Estimates, from a fitted model

# ML-estimated elastic constant c13 [GPa]; ML-estimated formation enthalpy [eV/atom]; ML-estimated modulus of compression [GPa]; ML-estimated modulus of elasticity [GPa]; ML-estimated Debye temperature [kelvins]
Cs3Yb2Cl9 (space group P63/mmc) = 7.8, -2.5, 17.1, 24.5, 160
Te₀.₉Se₀.₁ = 24.3, -0.03, 20.3, 41.1, 150
Mn₀.₉₈Mg₀.₀₁Ca₀.₀₀₉₄Sr₀.₀₀₀₆CO₃ = 76, -1.9, 111, 116, 530
Ti3P0.08N1.21 = 100, -1.3, 188, 266, 570
hexagonal MnSi₂ (space group P6₄22, No. 181) = 73, -0.27, 155, 312, 750
Sc₀.₅Al₀.₅N = 122, -1.8, 177, 281, 770
Zn2BiSCl5 = 17.2, -1.1, 26.9, 33.0, 190
Cl4LiTb = 23.5, -2.5, 35.5, 34.1, 230
CoNi₃Si₈Tl₃ = 65, -0.14, 103, 128, 320
hexagonal FeN₉Os₃ (space group P6₃, No. 173) = 179, 0.31, 256, 321, 490
Ge₂V = 58, -0.17, 135, 252, 490
Ga₂Mo = 86, -0.17, 148, 200, 390
Mg₂Zn = 22.9, -0.09, 45.8, 70, 350
CrGa₂ = 47.6, -0.12, 90, 120, 330
Be₂IrO₄ = 161, -2.1, 213, 238, 550
OSe = 9.5, -0.55, 18.6, 27.5, 190